Estimated by a model fitted to DFT

{"formula": "yttrium oxide Y2O3", "sg": "Ia-3, #206", "case": "migration of the boron interstitial, bixbyite, charge state +1", "xc": "estimated DFT (r2SCAN)", "migration barrier [eV]": 1.68}
{"formula": "baddeleyite-type HfO2", "case": "barium–oxygen defect pair (Ba_Hf–O_i)", "xc": "ML-hybrid DFT (HSE06)", "remark": "shallow levels aren't counted", "transition level ε(0/−2) measured from the VBM [eV]": 1.88}
{"formula": "cubic AlAs", "case": "vacancy–arsenic defect pair (V_Al–As_i)", "xc": "ML-estimated hybrid DFT (HSE06)", "remark": "shallow levels aren't counted", "transition level ε(+1/0) measured down from the CBM [eV]": 1.51}
{"formula": "wurtzite GaN", "case": "silver–nickel defect pair (Ag_Ga–Ni_i)", "xc": "surrogate hybrid DFT (HSE06)", "binding energy E_b (positive if bound) for Ag_Ga (q = -2) + Ni_i (q = 0) -> (Ag_Ga–Ni_i) (q = -2) [eV]": 0.68}